Crystal	Functional	Remark	Static dielectric constant
melt-quenched amorphous aluminum lanthanum niobium oxide (La/(Al+La+Nb) = 0.34, Nb/(Al+La+Nb) = 0.08)	ML-r2SCAN meta-GGA	a learned potential made the glass	15
melt-quenched amorphous Si-Ge-O (cation ratio Si:Ge = 76:24)	ML-r2SCAN meta-GGA	a learned potential made the glass	4.2
amorphous Zr76Mo24 oxide	ML-r2SCAN meta-GGA	a learned potential made the glass	21
melt-quenched amorphous lanthanum hafnium aluminum oxide (Hf/(La+Hf+Al) = 0.43, Al/(La+Hf+Al) = 0.1)	ML-r2SCAN meta-GGA	a learned potential made the glass	21
amorphous Ni38Ti34Si28 oxide	ML-r2SCAN meta-GGA	a learned potential made the glass	12
amorphous Ta38La33Ti29 oxide	ML-r2SCAN meta-GGA	a learned potential made the glass	23
amorphous Ir54Te37Si9 oxide	ML-r2SCAN meta-GGA	a learned potential made the glass	15
melt-quenched amorphous BHfAlON (21.6 at.% B, 10.8 at.% Hf, 10.8 at.% Al, 30.1 at.% O and 26.7 at.% N)	ML-r2SCAN meta-GGA	a learned potential made the glass	10
melt-quenched amorphous indium hafnium oxide (In0.96Hf0.04O1.52)	ML-r2SCAN meta-GGA	a learned potential made the glass	16
melt-quenched amorphous zirconium barium aluminum oxide (Ba/(Zr+Ba+Al) = 0.24, Al/(Zr+Ba+Al) = 0.13)	ML-r2SCAN meta-GGA	a learned potential made the glass	18
melt-quenched amorphous hafnium lutetium zinc aluminum oxide (Lu/(Hf+Lu+Zn+Al) = 0.14, Zn/(Hf+Lu+Zn+Al) = 0.14, Al/(Hf+Lu+Zn+Al) = 0.09)	ML-r2SCAN meta-GGA	a learned potential made the glass	17
amorphous Si75Ge15Ti10 oxide	ML-r2SCAN meta-GGA	a learned potential made the glass	4.5
melt-quenched amorphous indium zinc aluminum oxide (Zn/(In+Zn+Al) = 0.4, Al/(In+Zn+Al) = 0.11)	ML-r2SCAN meta-GGA	a learned potential made the glass	14
melt-quenched amorphous tin indium zinc aluminum oxide (In/(Sn+In+Zn+Al) = 0.22, Zn/(Sn+In+Zn+Al) = 0.2, Al/(Sn+In+Zn+Al) = 0.1)	ML-r2SCAN meta-GGA	a learned potential made the glass	15
melt-quenched amorphous silicon yttrium hafnium oxide (Y/(Si+Y+Hf) = 0.29, Hf/(Si+Y+Hf) = 0.19)	ML-r2SCAN meta-GGA	a learned potential made the glass	10
melt-quenched amorphous Zn-Se-In (40 at.% Se and 15 at.% In, balance Zn)	ML-r2SCAN meta-GGA	a learned potential made the glass	17
amorphous Nb34Ta28Hf23Ge15 oxide	ML-r2SCAN meta-GGA	a learned potential made the glass	17
melt-quenched amorphous hafnium aluminum strontium oxide (Al/(Hf+Al+Sr) = 0.17, Sr/(Hf+Al+Sr) = 0.12)	ML-r2SCAN meta-GGA	a learned potential made the glass	16
melt-quenched amorphous Nb-B-H-La (23 at.% B, 20 at.% H and 17 at.% La, balance Nb, density 2.413 g/cm³)	ML-r2SCAN meta-GGA	a learned potential made the glass	17
melt-quenched amorphous tantalum yttrium oxide (Ta0.82Y0.18O2.32)	ML-r2SCAN meta-GGA	a learned potential made the glass	19
amorphous Ni72P19Ti9 oxide	ML-r2SCAN meta-GGA	a learned potential made the glass	11
melt-quenched amorphous HfSiTaON (24.8 at.% Hf, 11.1 at.% Si, 2.3 at.% Ta, 30.9 at.% O and 30.9 at.% N)	ML-r2SCAN meta-GGA	a learned potential made the glass	19
melt-quenched amorphous SiHfON (20.1 at.% Si, 17.1 at.% Hf, 39.6 at.% O and 23.2 at.% N)	ML-r2SCAN meta-GGA	a learned potential made the glass	12
amorphous Pt37Y23Hf21Si19 oxide	ML-r2SCAN meta-GGA	a learned potential made the glass	14